1. largely disordered Y3W/a-HfO2 interface, interfacial oxygen 2 nm⁻²: ML-r²SCAN (remark: a learned potential made the glass) unrelaxed work of separation 4.14 J/m²